Machine-learning estimates, not calculations

Within ML-predicted HSE06, the Na_i defect in the first coordination shell of Ga occupying one O site in quartz-type GeO2 is found to have a binding energy (positive if they attract) (Ga_O(-1) + Na_i(+1) → Ga_O–Na_i(0)) of 1.36 eV.
The nearest-neighbour pair of the Co interstitial and interstitial Si in silicon was studied in ML-predicted HSE06, where its pair binding energy (Co_i(0) + Si_i(-1) → Co_i–Si_i(-1)) equals 1.71 eV.